Q: What does ML-r2SCAN with HSE06 band edges give for TiFe on 4H-SiC(000-1) (remark: this method failed a lab check)?
A: The Schottky barrier Φ$_n$ is 1.50 eV.